Surrogate-model predictions

estimated r2SCAN+rVV10 predicts that R-3m RbTmO2(0001) on R-3m CuInO2(11-20) has an ideal work of separation of 0.49 J/m².